# Values estimated by a neural network for known or invented materials

We ran ML-r2SCAN+U on Ba3 Mn1 Mo2 O9 (space group P6₃mc, #186) and found that its hole mass (along c) is 10.5 m_e.
We ran ML-r2SCAN+rVV10 on La1 Na2 Pu1 Se4 (space group P2/m, #10) and found that its hole mass (along c) is 4.8 m_e.
When C₈H₆Cl₂Cu₂Br₄ (space group P2₁/c, #14) is calculated with ML-r2SCAN+rVV10, the hole mass (along c) is 7.7 m_e.
We ran ML-DFT (r2SCAN) on Ag4 C1 O10 Pd2 Ti1 (space group P1, #1) and found that its hole mass (along c) is 3.1 m_e.
When Cl1 Mo1 O4 Pr1 (space group P2₁/c, #14) is calculated with ML-DFT (r2SCAN), the hole mass (along c) is 0.70 m_e.
We ran ML-r2SCAN+rVV10 on Co1 S4 Ta1 (space group Cm, #8) and found that its hole mass (along c) is 1.88 m_e.
We ran ML-r2SCAN+rVV10 on KInThCl6 (space group P1) and found that its hole mass (along c) is 3.5 m_e.
We ran ML-r2SCAN+rVV10 on Al1 C12 Cs9 N2 O8 (space group Cc, #9) and found that its hole mass (along c) is 14.8 m_e.
We ran ML-r2SCAN+rVV10 on barium triselenide (space group P4̄2₁m, #113) and found that its hole mass (along c) is 2.36 m_e.
When In2Ga2FeCoS8 (space group P1) is calculated with ML-DFT (r2SCAN), the hole mass (along c) is 8.4 m_e.
When Hf1 Mn1 O6 Ra2 (space group I4/m, #87) is calculated with ML-r2SCAN+U, the hole mass (along c) is 2.22 m_e.
When Cs2 Cu1 Rb3 Sb2 (space group R3̄m, #166) is calculated with ML-r2SCAN+rVV10, the hole mass (along c) is 1.34 m_e.